Machine-learning estimates, not calculations

Formula, Theory, Ideal work of separation (W_sep) [J m⁻²]
Li(111) (Im-3m)/TiSi2(010) (Cmcm) junction, ML-estimated r2SCAN+rVV10, 2.32
I4/mcm TiSb2(101) on P63/mmc TiSe(10-10), ML-estimated r2SCAN+rVV10, 1.11